Approximate values from a learned model

P-1 HfZrO4(101) [baddeleyite (-101)] on P21/m Bi2In4S9(100)
functional: ML-r2SCAN+rVV10 with HSE06 band edges
valence-band edge of HfZrO$_4$ above that of Bi$_2$In$_4$S$_9$: -1.02 eV

titanium silicide (TiSi) in No. 63
functional: ML-r2SCAN, quasi-harmonic to first order
α$_V$/3 at 300 K (r2SCAN): 8.2 ppm/K

MnW$_2$V$_3$(PO$_4$)$_6$ in No. 25
functional: ML-r2SCAN+U
effective mass of a hole (m*$_h$): 16.8 m0

Ir alloyed with O (T = 650 K)
functional: ML-DFT (r2SCAN)
ΔG$_{seg}$ at grain boundaries: -1.39 eV

BaMgCoGa$_2$ intermetallic in No. 123
functional: ML-DFT (r2SCAN)
intraband plasma frequency: 2.18 eV

radium actinium osmium oxide (Ra$_2$AcOsO$_6$) in No. 225
functional: ML-DFT (r2SCAN)
remark: without LO-TO splitting
maximum zone-center phonon frequency (no LO-TO splitting): 763 cm^-1

radium zirconium tin oxide (Ra$_2$ZrSnO$_6$) in No. 225
functional: ML-DFT (r2SCAN)
ε(0): 23.1

YCu5 on Si(001), with segregated Sb
functional: ML-r2SCAN with HSE06 band edges
remark: this method failed a lab check
n-type Schottky barrier: 0.20 eV

Zn$_{0.25}$Mg$_{0.75}$S/ZnS$_{0.625}$Se$_{0.375}$, (001) orientation, at the in-plane lattice constant of Ge
functional: ML-HSE06+SOC
remark: this method failed a lab check
conduction-band edge of ZnS$_{0.625}$Se$_{0.375}$ above that of Zn$_{0.25}$Mg$_{0.75}$S: -0.34 eV

Pr2Ti3O9 in C2, (20-1) surface
functional: ML-DFT (r2SCAN)
specific surface energy: 1.18 J m⁻²

MgTh(AsO4)2 in I-4m2
functional: ML-hybrid DFT (HSE06)
predicted bandgap: 5.82 eV

ErZn2Si in Pnma, neutral Er vacancy, Er-rich
functional: ML-DFT (r2SCAN)
energy of formation: 3.40 eV

Sr2Ba(SO3)3 in P-1, at 300 K
functional: ML-r2SCAN+U
isotopically pure κ$_{ph}$: 1.08 W/m-K

fcc Rh, single indium impurity atom
functional: ML-DFT (r2SCAN)
ΔH$_{sol}$ (elemental solute reference): -0.41 eV

barium aluminum hafnium oxide (BaAl$_2$HfO$_6$) in No. 2
functional: ML-DFT (r2SCAN)
incompressibility: 96 GPa

tantalum copper silicide (TaCuSi) in No. 129, (101) face
functional: ML-DFT (r2SCAN)
WF: 4.66 eV

titanium niobium molybdenum nitride (Ti$_3$NbMoN$_5$) in No. 160
functional: ML-DFT (r2SCAN)
predicted bandgap: 0.00 eV

non-crystalline 32.2SnO$_2$-31MgO-14.9In$_2$O$_3$-21.8WO$_3$ (mol%)
functional: ML-r2SCAN+rVV10
remark: a learned potential made the glass
mass per unit volume: 6.17 g/cm3

YPO$_4$ in No. 141, (100) face
functional: ML-DFT (r2SCAN)
ionisation energy: 7.56 eV

lithium calcium copper nitride (Li$_7$Ca$_2$CuN$_4$) in No. 44, (100) face, from the bulk band edges
functional: ML-DFT (r2SCAN)
ionisation energy: 2.58 eV

rubidium manganese sulfide (Rb$_2$MnS$_2$) in No. 72
functional: ML-r2SCAN+rVV10
effective mass of a hole (m*$_h$): 8.4 m0

calcium gallium selenide (CaGa$_2$Se$_4$) in No. 70, Mo-for-Ga substitution
functional: ML-hybrid DFT (HSE06)
remark: further charges may be stable
(-/0) defect level above the top of the valence band: 2.33 eV

CdAu$_2$GeTeSe$_3$ in No. 8, (010) face
functional: ML-r2SCAN+rVV10
specific surface energy: 0.40 J m⁻²

amorphous Nb69Ni15Fe16
functional: ML-DFT (r2SCAN)
remark: a learned potential made the glass; the modulus is about 15% above a fully relaxed glass's
Young's modulus of elasticity: 114 GPa